These calculated values have been blurred a little, so none is exact.

Method: approximate r2SCAN+rVV10 with HSE06 band edges; property: valence offset (film less substrate); structure: P-3m1 Ba5Ta4O15(0001) on P63/mmc MoS2(0001); value: about 0.32 eV.
The approximate r2SCAN+rVV10 with HSE06 band edges number for the valence offset (film less substrate) of ZnS (110) [F-43m]/Ba2ZnBi2 (011) [Ibam] is about -3.17 eV.
According to approximate r2SCAN+rVV10 with HSE06 band edges, the valence offset (film less substrate) for Mg3NF3 (100) [Pm-3m]/FeAs2 (101) [Pnnm] equals about -1.9 eV.
For a system consisting of BP (110) [F-43m]/AcCl3 (11-20) [P6_3/m], the approximate r2SCAN+rVV10 with HSE06 band edges valence offset (film less substrate) is about 2.79 eV.
With exchange and correlation described by approximate r2SCAN+rVV10 with HSE06 band edges, the valence offset (film less substrate) for BaHCl (001) [P4/nmm]/MoSe2 (0001) [P6_3/mmc] is about -0.7 eV.
With approximate r2SCAN+rVV10 with HSE06 band edges, the valence offset (film less substrate) for FeAs2 (101) [Pnnm]/MnO2 (110) [P4_2/mnm] is about 0.5 eV.
Our approximate r2SCAN+rVV10 with HSE06 band edges estimate of the valence offset (film less substrate) for AgI (110) [F-43m]/LaInO3 (100) [Pnma] is 1.86 eV.
For the valence offset (film less substrate) of BeF2 (10-10) [P3_121]/AlF3 (01-12) [R-3c], approximate r2SCAN+rVV10 with HSE06 band edges yields 0.4 eV.
The table lists the approximate r2SCAN+rVV10 with HSE06 band edges valence offset (film less substrate) for P-3m1 ZrSe2(0001) on P42/mnm CoF2(100) as 2.21 eV.
